- cubic PbS2 (Pa-3, cubic): ML-r2SCAN+rVV10 maximum phonon gap width Δω_max 237 cm^-1
- orthorhombic HBiSCl2 (Cmcm, orthorhombic): ML-DFT-r2SCAN maximum phonon gap width Δω_max 2290 cm^-1
- cubic ZrPdSb (F-43m, cubic): ML-DFT-r2SCAN maximum phonon gap width Δω_max 6 cm^-1
- orthorhombic FrK3H8N4 (Pca21, orthorhombic): ML-DFT-r2SCAN maximum phonon gap width Δω_max 1702 cm^-1
- MgMnGePtF12 (P21/m): ML-r2SCAN+U maximum phonon gap width Δω_max 56 cm^-1
- tetragonal Ag4SiO4 (P42/n, tetragonal): ML-DFT-r2SCAN maximum phonon gap width Δω_max 243 cm^-1
- NiScTeO6 (P42nm): ML-r2SCAN+U maximum phonon gap width Δω_max 30 cm^-1
- triclinic ordered Ti2Ga0.5In0.5 (P-1, triclinic): ML-DFT-r2SCAN maximum phonon gap width Δω_max 3 cm^-1
- cubic La8Cu7VO24 (Pm-3m, cubic): ML-r2SCAN+U maximum phonon gap width Δω_max 11 cm^-1
- rhombohedral Rb3MgS2 (R-3c, rhombohedral): ML-r2SCAN+rVV10 maximum phonon gap width Δω_max 98 cm^-1
- monoclinic Mg5Cd4Hg6Se9O6 (Cc, monoclinic): ML-DFT-r2SCAN maximum phonon gap width Δω_max 78 cm^-1
- triclinic CsSr2CrCu4F19 (P-1, triclinic): ML-DFT-r2SCAN maximum phonon gap width Δω_max 35 cm^-1